Surrogate-model predictions

crystal, system, functional, E_B (neutral) [eV]
m-HfO2, first-neighbour pair formed by Ta occupying one Hf site and substitutional P on the Hf site, ML-HSE06, 1.15